Estimated by a model fitted to DFT

{"formula": "I4/mcm CuAl₂(110) covered by P6/mmm HfB₂(0001)", "xc": "ML-estimated r²SCAN+rVV10", "interfacial work of separation [J/m2]": 3.87}
{"formula": "TiAl(101) deposited on CaTiO₃(100) (orthorhombic perovskite structure)", "xc": "ML-estimated r²SCAN+rVV10", "remark": "this method failed a lab check: a work of adhesion's change between two substrates", "interfacial work of separation [J/m2]": 1.88}
{"formula": "Al(111) deposited on PbO(001) (litharge structure)", "xc": "ML-estimated r²SCAN+rVV10", "remark": "this method failed a lab check: a work of adhesion's change between two substrates", "interfacial work of separation [J/m2]": 0.45}
{"formula": "Pn3̄m Cu₂O(111) covered by P6/mmm BaAg₅(0001)", "xc": "ML-estimated r²SCAN+rVV10", "remark": "this method failed a lab check: work of separation", "interfacial work of separation [J/m2]": 2.01}
{"formula": "P3̄m1 Mg₃Sb₂(0001) covered by P6̄2m TaN(101̄0)", "xc": "ML-estimated r²SCAN+rVV10", "remark": "this method failed a lab check: work of separation", "interfacial work of separation [J/m2]": 2.54}
{"formula": "Fm3̄m Pb(110) covered by Pm3̄m ScPt₃(111)", "xc": "ML-estimated r²SCAN+rVV10", "interfacial work of separation [J/m2]": 2.28}
{"formula": "Fd-3m ZnRh2O4(100) on I4/mcm Ba3TiS5(001)", "xc": "ML-estimated r²SCAN+rVV10", "interfacial work of separation [J/m2]": 1.44}
{"formula": "P6₃/mmc Tm(101̄0) covered by I4/mmm ZrH₂(101)", "xc": "ML-estimated r²SCAN+rVV10", "interfacial work of separation [J/m2]": 2.36}